Output of a DFT surrogate for materials that may not exist:

Q: What does ML-r²SCAN+U+rVV10 give for MnBaCl6 [C2/c]?
A: The hole eff. mass is 3.7 m0.

Task: estimate the ML-DFT-r2SCAN result for MgGaAlO4 [I-4].
Answer: hole eff. mass 5.5 m0

Task: estimate the ML-DFT-r2SCAN result for K3Br2I [I4/mmm].
Answer: hole eff. mass 2.80 m0

Q: What does ML-DFT-r2SCAN give for Li15Tm2B5O18 [P-1]?
A: The hole eff. mass is 8.0 m0.

Task: estimate the ML-DFT-r2SCAN result for Rb3NdP2O8 [P21/m].
Answer: hole eff. mass 12.9 m0

Q: What does ML-DFT-r2SCAN give for NbLu5La3O14 [C2]?
A: The hole eff. mass is 16.4 m0.

Q: What does ML-DFT-r2SCAN give for ScGeTe3 [R-3]?
A: The hole eff. mass is 0.67 m0.

Q: What does ML-r²SCAN+rVV10 give for Tl4CsCl5 [C2/m]?
A: The hole eff. mass is 1.17 m0.

Task: estimate the ML-r²SCAN+U result for MnS2O8 [P-3].
Answer: hole eff. mass 9.6 m0

Task: estimate the ML-r²SCAN+U+rVV10 result for CoRbBr4 [P21/m].
Answer: hole eff. mass 3.8 m0

Task: estimate the ML-r²SCAN+rVV10 result for SrUHfS6 [Fddd].
Answer: hole eff. mass 1.95 m0

Q: What does ML-r²SCAN+U give for AgNiLaF6 [P-6]?
A: The hole eff. mass is 21.8 m0.